# Approximate values from a learned model for possibly hypothetical materials (not calculations)

When Zr3NiTi3As4 (space group Pm) is calculated with ML-DFT (r2SCAN), the universal anisotropy index (5G_V/G_R + K_V/K_R − 6) is 0.262.
When SnMg2 (space group Cmcm, No. 63) is calculated with ML-DFT (r2SCAN), the universal anisotropy index (5G_V/G_R + K_V/K_R − 6) is 0.65.
When La3Rh2Cu2Ge2Fe2 (space group Immm, No. 71) is calculated with ML-DFT (r2SCAN), the universal anisotropy index (5G_V/G_R + K_V/K_R − 6) is 0.38.
We ran ML-r²SCAN+rVV10 on CuRh2Mg4Si (space group P-6m2, No. 187) and found that its universal anisotropy index (5G_V/G_R + K_V/K_R − 6) is 0.44.